# Predictions of a model fitted to DFT for known or invented materials

Calculations on Li4YGa3O8 in I2_12_12_1, #24 with ML-DFT-r2SCAN yield a second-order elastic constant C13 of 71 GPa.

With ML-DFT-r2SCAN, we obtain for HfPd7Ge2 in I4/mmm a second-order elastic constant C13 of 138 GPa.

With ML-DFT-r2SCAN, we obtain for La8AuGa2 in C2/m, #12 a second-order elastic constant C13 of 28 GPa.

Calculations on TiMo5Zn2 in P-4m2, #115 with ML-DFT-r2SCAN yield a second-order elastic constant C13 of 134 GPa.

Calculations on RaFe2(ThO3)4 in P2/c, #13 with ML-r2SCAN+U yield a second-order elastic constant C13 of 101 GPa.

Calculations on Pb3MnBr8 in C222 with ML-r2SCAN+U+rVV10 yield a second-order elastic constant C13 of 13 GPa.

Calculations on SrLaZnFe7O14 in Cc, #9 with ML-r2SCAN+U yield a second-order elastic constant C13 of 112 GPa.

With ML-DFT-r2SCAN, we obtain for Pd4NbO3 in P4/mmm, #123 a second-order elastic constant C13 of 139 GPa.

Calculations on Mn2Ta3W2 in R-3m with ML-DFT-r2SCAN yield a second-order elastic constant C13 of 138 GPa.

With ML-DFT-r2SCAN, we obtain for Na3Mo3P5RuO25 in P2 a second-order elastic constant C13 of 32 GPa.

Calculations on Zr2Al6NiGeRu2 in R-3m, #166 with ML-DFT-r2SCAN yield a second-order elastic constant C13 of 86 GPa.

Calculations on Y2Ir3AuZn4 in P-4m2, #115 with ML-DFT-r2SCAN yield a second-order elastic constant C13 of 124 GPa.